ML-r²SCAN predicts that the Fe3Si/Si(001) interface, with Be segregated at the interface has an interface energy of 2.03 J/m².
ML-r²SCAN predicts that glassy Si0.35Mg0.35Sr0.3O1.35 (remark: a learned potential made the glass) has a formation energy of -3.07 eV/atom.
ML-r2SCAN with HSE06's shift predicts that glassy hafnium yttrium oxynitride (Y/(Hf+Y) = 0.06, N/(N+O) = 0.05) (remark: a learned potential made the glass; this method failed a lab check) has a predicted Tauc gap of 4.66 eV.
ML-r2SCAN+rVV10 predicts that ScLiCs2KrF8 (Pca21) has a formation energy of -3.03 eV/atom.
ML-r²SCAN gives Rh4GaNaO8 (F-43m) (remark: without LO-TO splitting) a highest zone-center phonon frequency of 638 cm-1.
ML-r2SCAN+rVV10 gives Y2SnTe4 (C2/m) (remark: without LO-TO splitting) a highest zone-center phonon frequency of 177 cm-1.
ML-r2SCAN+rVV10 predicts that ZrSiTe/SnSe2 monolayer has a unrelaxed work of separation of 0.26 J/m².
ML-r²SCAN predicts that Cu2Ge7Se3S6 (P1) has a mean linear thermal expansion at 300 K of 11.1 ppm/K.
ML-GW (G0W0 from r2SCAN) gives ZrP2O7 (P21/c) a predicted band gap of 8.22 eV.
ML-r²SCAN predicts that Zn7Pd2Zr3 (R-3m) has a predicted band gap of 0.00 eV.
ML-r²SCAN predicts that a (100)-oriented Pd5CrAs surface (P4/mmm) has a work function of 4.56 eV.
ML-r²SCAN predicts that a (110)-oriented In4Ag4Ca surface (I4/m) has a surface energy of 0.59 J/m2.
ML-r2SCAN+rVV10 predicts that RhTe2/MoSi2N4 monolayer has a unrelaxed work of separation of 0.29 J/m².
ML-r²SCAN predicts that amorphous Si86Ti14 oxide (remark: a learned potential made the glass) has a formation energy of -2.94 eV/atom.
ML-r2SCAN+rVV10 with HSE06 band edges gives a Na monovacancy (V_Na) in TbNaS2 (R-3m) (at the chemical potential limit most favorable to the defect) (remark: further charges may be stable) a formation energy with Fermi level in mid gap of 0.40 eV.
ML-r2SCAN+rVV10 with HSE06 band edges predicts that Ag3PO4(100) (P-43n) contacted by Ni3Se2(10-11) (R32) (remark: this method failed a lab check) has an electron barrier of 0.50 eV.